ML-r²SCAN predicts that the Bi_Pt + Pt_Bi antisite pair in Bi2Pt3 (Cmcm, orthorhombic) (charge: 0) has a formation energy of a pair of neighbouring anti-site defects of 1.87 eV.
ML-r²SCAN predicts that the Sc_Sb + Sb_Sc antisite pair in Ni14PdSbSc3Si2 (P4/mmm, tetragonal) (charge: 0) has a formation energy of a pair of neighbouring anti-site defects of 0.64 eV.
ML-r²SCAN predicts that the Fe_Ti + Ti_Fe antisite pair in ordered Hf1.2Ti1.8Fe (Pm-3n, cubic) (charge: 0) has a formation energy of a pair of neighbouring anti-site defects of 0.40 eV.
ML-r²SCAN+rVV10 gives the As_Al + Al_As antisite pair in AlAs (P6_3mc, hexagonal) (charge: 0) a formation energy of a pair of neighbouring anti-site defects of 3.43 eV.
ML-r²SCAN+rVV10 predicts that the Bi_Se + Se_Bi antisite pair in ordered Bi2Se2.625S0.375 (Pnma, orthorhombic) (charge: 0) has a formation energy of a pair of neighbouring anti-site defects of 1.91 eV.
ML-r²SCAN predicts that Ti and Ge on each other's sites in Ti6Ge2N9 (R-3m) (charge: 0) has a formation energy of a pair of neighbouring anti-site defects of -0.03 eV.
ML-r²SCAN predicts that the As_Gd + Gd_As antisite pair in AsGd3O7 (C222_1, orthorhombic) (charge: 0) has a formation energy of a pair of neighbouring anti-site defects of 2.96 eV.
ML-r²SCAN predicts that Sc and Y on each other's sites in Y3ScO6 (R-3) (charge: 0) has a formation energy of a pair of neighbouring anti-site defects of 0.41 eV.
ML-r²SCAN gives the Ca_Ge + Ge_Ca antisite pair in Ca14Ge19 (R-3c, rhombohedral) (charge: 0) a formation energy of a pair of neighbouring anti-site defects of 2.18 eV.
ML-r²SCAN gives the Mg_Ta + Ta_Mg antisite pair in Co4MgPaTaZn (Fm-3m, cubic) (charge: 0) a formation energy of a pair of neighbouring anti-site defects of 0.51 eV.
ML-r²SCAN predicts that the Ni_Be + Be_Ni antisite pair in BeNi5 (P6/mmm, hexagonal) (charge: 0) has a formation energy of a pair of neighbouring anti-site defects of 0.23 eV.
ML-r²SCAN gives the B_Nb + Nb_B antisite pair in B6Nb5 (Cmmm, orthorhombic) (charge: 0) a formation energy of a pair of neighbouring anti-site defects of 9.29 eV.
ML-r²SCAN+rVV10 gives the Ga_Se + Se_Ga antisite pair in Ga2Pd8Se (C2/m, monoclinic) (charge: 0) a formation energy of a pair of neighbouring anti-site defects of 0.34 eV.
ML-r²SCAN predicts that the Ag_Zr + Zr_Ag antisite pair in AgAlZr (P-6m2, hexagonal) (charge: 0) has a formation energy of a pair of neighbouring anti-site defects of 1.73 eV.
ML-r²SCAN gives the Ir_Ta + Ta_Ir antisite pair in IrSbTa (Pnma, orthorhombic) (charge: 0) a formation energy of a pair of neighbouring anti-site defects of 1.56 eV.
ML-r²SCAN gives the Ga_Ni + Ni_Ga antisite pair in GaLaNi (P-62m, hexagonal) (charge: 0) a formation energy of a pair of neighbouring anti-site defects of 0.83 eV.